Machine-learning estimates for real and hypothetical materials (not calculations):

Crystal; Functional; ΦBn [eV]
V(110) on CaZrO3(001) (orthorhombic perovskite structure); ML-r2SCAN+rVV10 with HSE06 band edges; 0.91